Machine-learning estimates, not calculations

crystal; symmetry; case; functional; association energy (> 0 is attractive) for (F_O–Li_i) (q = +2) from F_O (q = +1) + Li_i (q = +1) [eV]
monoclinic hafnium dioxide; P2_1/c, #14; F-Li pair (F_O–Li_i); ML-estimated HSE06; -0.19